Estimates, from a fitted model

Each compound, then its ML-estimated mean atomic volume [Å³]
FeMg<sub>6</sub>Sb<sub>9</sub>O<sub>18</sub>F<sub>5</sub> = 14.6
TaGeAs = 16.7
Y<sub>2</sub>Al<sub>0.4</sub>Ga<sub>0.6</sub>CrO<sub>6</sub> = 11.1
Ba<sub>3</sub>In<sub>2</sub>As<sub>4</sub>O<sub>16</sub> = 14.8
CaGe<sub>2</sub>Ir<sub>2</sub> = 17.8
LaLiGe = 24
PtW<sub>2</sub>S<sub>8</sub> = 22
BiFeCd<sub>3</sub>S<sub>3</sub>F<sub>5</sub> = 17.3
CsLiBr2 = 32
Li<sub>0.06</sub>Na<sub>0.94</sub>Cl = 22
I3Re3S4Tl2 = 28
Co<sub>2</sub>Lu<sub>2</sub>Nd<sub>2</sub>O<sub>9</sub> = 12.3
RuY<sub>2</sub>Ba<sub>2</sub>O<sub>8</sub> = 14.7
Ag<sub>2</sub>BeF<sub>4</sub> = 13.1
Bi<sub>10</sub>Tl<sub>5</sub>Ba<sub>10</sub>S<sub>29</sub> = 29
FeNi<sub>3</sub>N<sub>2</sub> = 9.7
H₄C₆SNBr₃O₂ = 15.2
Na2ZnFeC6N6 = 15.6
MgBrLaNb<sub>2</sub>O<sub>7</sub> = 14.4
Mn1.2Al0.8BO4 = 9.4
V<sub>2</sub>Cs<sub>3</sub>S<sub>11</sub> = 29
BiC<sub>2</sub>Ir<sub>10</sub>H<sub>3</sub> = 12.1
Ag<sub>3</sub>KS<sub>2</sub> = 22
La<sub>0.4</sub>Ce<sub>0.6</sub>Os<sub>4</sub>As<sub>12</sub> = 18.3